Estimates, from a fitted model

For each compound: ML-estimated Poissons ratio; ML-estimated total thermal conductivity [W/(m K)]; ML-estimated melting point [kelvin]; ML-estimated formation enthalpy [eV/atom]
Ba0.5Ca0.5Li2Mg2Ge2 | 0.18 1.60 1177 -0.48
Zr3Ni1.1C1.2Si0.6 | 0.27 8.8 2034 -0.78
Al0.8188Ir0.0712B2 | 0.22 60 1763 -0.17
RbF0.94Cl0.06 | 0.29 1.63 1031 -2.86
SrAlPd4 (P6/mmm) | 0.31 37.8 1589 -0.70
Zn3Sb1.98Te0.02 (P-3m1) | 0.34 2.19 884 -0.12
CaSc2 | 0.27 26.8 1268 -0.04
SrMg(CO3)2 | 0.30 3.14 1340 -2.43
SbN | 0.22 12.1 1033 0.20
CaBa4Ge3O11 | 0.29 1.84 1836 -2.80
Cr2SmAu6 | 0.36 12.9 1400 -0.31
Ga3Ti11B2C3 | 0.21 18.5 2057 -0.72
MgV3Mo6 | 0.34 31.4 2010 -0.01
CrMnCo | 0.26 15.0 1511 -0.07
Ba0.42Ni4Sb6.86Sn5.14 | 0.27 18.5 1027 -0.26
RbB6H12P2 (P21/c) | 0.28 2.06 482 -0.24
EuCaN2 (C2/m) | 0.25 5.9 1791 -1.16
YHf2 | 0.28 14.3 1987 -0.07
BeSnI4Cl2 | 0.28 0.92 479 -0.74
Zr2.2Ni2Sn0.8 | 0.31 11.3 1668 -0.62
Cu0.91Co0.09MnSb | 0.30 7.1 1089 -0.14
Pr2HoTaO7 | 0.26 1.06 2419 -3.66
CrN2 | 0.20 56 1895 -0.38
SrMg(SiO3)2 | 0.24 4.24 1678 -3.33